Surrogate-model predictions for known or invented materials (not first-principles results):

ML-r2SCAN+rVV10 with HSE06 band edges run on BaO (100) [Fm-3m] covered by ZnSnAs2 (100) [I-42d] finished: valence-band offset (ZnSnAs2 minus BaO) = 2.08 eV
ML-r2SCAN+rVV10 with HSE06 band edges run on MgB7 (010) [Imma] covered by BaO (100) [Fm-3m] finished: valence-band offset (BaO minus MgB7) = -1.59 eV
ML-r2SCAN+rVV10 with HSE06 band edges run on CdZnTe2 (001) [P-4m2] [zincblende (100)] covered by ZrSe3 (001) [P2_1/m], fit 2 finished: valence-band offset (ZrSe3 minus CdZnTe2) = -0.80 eV
ML-r2SCAN+rVV10 with HSE06 band edges run on R-3m B(01-12) on Fd-3m Si(110) finished: valence-band offset (B minus Si) = 0.08 eV
ML-r2SCAN+rVV10 with HSE06 band edges run on AlInN2 (010) [Pmc2_1] [wurtzite (10-10)] covered by IrF3 (01-12) [R-3c] finished: valence-band offset (IrF3 minus AlInN2) = 0.30 eV
ML-r2SCAN+rVV10 with HSE06 band edges run on Al4C3 (0001) [R-3m] covered by CdTe (110) [F-43m], fit 2 finished: valence-band offset (CdTe minus Al4C3) = -0.26 eV
ML-r2SCAN+rVV10 with HSE06 band edges run on SiS2 (010) [Ibam] covered by BiAlO3 (11-20) [R3c] finished: valence-band offset (BiAlO3 minus SiS2) = -0.22 eV
ML-r2SCAN+rVV10 with HSE06 band edges run on Y2SiO5 (10-1) [C2/c] covered by BiTaO4 (010) [Pnna] finished: valence-band offset (BiTaO4 minus Y2SiO5) = 0.76 eV
ML-r2SCAN+rVV10 with HSE06 band edges run on KO (111) [Cmce] covered by WS2 (0001) [P6_3/mmc] finished: valence-band offset (WS2 minus KO) = -0.21 eV
ML-r2SCAN+rVV10 with HSE06 band edges run on MgO (100) [Fm-3m] covered by Ge2ON2 (110) [Cmc2_1] finished: valence-band offset (Ge2ON2 minus MgO) = 0.57 eV
ML-r2SCAN+rVV10 with HSE06 band edges run on SiC2N4 (110) [Pn-3m] covered by ZnPtF6 (01-12) [R-3], fit 2 finished: valence-band offset (ZnPtF6 minus SiC2N4) = -1.66 eV
ML-r2SCAN+rVV10 with HSE06 band edges run on Pbca ZnSb(100) on P-43m Cu3NbSe4(100) finished: valence-band offset (ZnSb minus Cu3NbSe4) = 0.73 eV
ML-r2SCAN+rVV10 with HSE06 band edges run on RbTbS2 (0001) [R-3m] covered by BeO (11-20) [P6_3mc] (remark: 4f levels left out) finished: valence-band offset (BeO minus RbTbS2) = -6.22 eV
ML-r2SCAN+rVV10 with HSE06 band edges run on ZnGeP2 (101) [I-42d] covered by SiC (110) [F-43m] finished: valence-band offset (SiC minus ZnGeP2) = -0.97 eV
ML-r2SCAN+rVV10 with HSE06 band edges run on PbZrO3 (001) [Pbam] covered by ThOTe (001) [P4/nmm] finished: valence-band offset (ThOTe minus PbZrO3) = 0.18 eV
ML-r2SCAN+rVV10 with HSE06 band edges run on F-43m GaAs(100) on I4/mcm BaTe2(100) finished: valence-band offset (GaAs minus BaTe2) = -0.30 eV
ML-r2SCAN+rVV10 with HSE06 band edges run on Si2N2O (100) [Cmc2_1] covered by SrGeTeO6 (0001) [P312], fit 3 finished: valence-band offset (SrGeTeO6 minus Si2N2O) = 2.99 eV
ML-r2SCAN+rVV10 with HSE06 band edges run on PbS (100) [Fm-3m] covered by HfSe3 (001) [P2_1/m] finished: valence-band offset (HfSe3 minus PbS) = -0.86 eV
ML-r2SCAN+rVV10 with HSE06 band edges run on R-3m CaCN2(11-20) on I4/mmm Sr2TiO4(001) finished: valence-band offset (CaCN2 minus Sr2TiO4) = 0.64 eV
ML-r2SCAN+rVV10 with HSE06 band edges run on CdCN2 (01-12) [R-3m] covered by Gd3Ga5O12 (110) [Ia-3d], fit 3 (remark: 4f levels left out) finished: valence-band offset (Gd3Ga5O12 minus CdCN2) = -1.53 eV
ML-r2SCAN+rVV10 with HSE06 band edges run on P42/mnm SnO2(110) on Pnma Sb2Se3(100) finished: valence-band offset (SnO2 minus Sb2Se3) = -2.67 eV
ML-r2SCAN+rVV10 with HSE06 band edges run on AlAs (110) [F-43m] covered by Ag2SO4 (001) [Fddd] finished: valence-band offset (Ag2SO4 minus AlAs) = -1.95 eV
ML-r2SCAN+rVV10 with HSE06 band edges run on Fdd2 PtF4(010) on P-4m2 Si3Ge(210) [diamond structure (310)] finished: valence-band offset (PtF4 minus Si3Ge) = -1.90 eV
ML-r2SCAN+rVV10 with HSE06 band edges run on RbSe (11-20) [P6_3/mmc] covered by GaN (110) [F-43m] finished: valence-band offset (GaN minus RbSe) = -0.83 eV
ML-r2SCAN+rVV10 with HSE06 band edges run on Sc4C3 (100) [I-43d] covered by BaCu2S2 (001) [Pnma] finished: valence-band offset (BaCu2S2 minus Sc4C3) = -1.09 eV
ML-r2SCAN+rVV10 with HSE06 band edges run on R3m Sb2TeSe2(0001) on Pnma SrV2O6(100) finished: valence-band offset (Sb2TeSe2 minus SrV2O6) = 3.72 eV
ML-r2SCAN+rVV10 with HSE06 band edges run on F-43m CdSe(100) on Fm-3m MgO(100), fit 2 finished: valence-band offset (CdSe minus MgO) = 1.52 eV
ML-r2SCAN+rVV10 with HSE06 band edges run on RbSmO2 (0001) [R-3m] covered by Ba3Nb2O8 (01-15) [R-3m] (remark: 4f levels left out) finished: valence-band offset (Ba3Nb2O8 minus RbSmO2) = -4.55 eV
ML-r2SCAN+rVV10 with HSE06 band edges run on Xe (110) [Fm-3m] covered by AlInAs2 (100) [P-4m2] [zincblende (110)] finished: valence-band offset (AlInAs2 minus Xe) = 3.08 eV
ML-r2SCAN+rVV10 with HSE06 band edges run on NaBr (110) [Fm-3m] covered by YF3 (101) [Pnma], fit 2 finished: valence-band offset (YF3 minus NaBr) = -3.94 eV
ML-r2SCAN+rVV10 with HSE06 band edges run on Ba3V2O8 (0001) [R-3m] covered by CaO (100) [Fm-3m] finished: valence-band offset (CaO minus Ba3V2O8) = 1.56 eV
ML-r2SCAN+rVV10 with HSE06 band edges run on SnWO4 (110) [Pnna] covered by Sr3SiO (100) [Pnma] finished: valence-band offset (Sr3SiO minus SnWO4) = 1.69 eV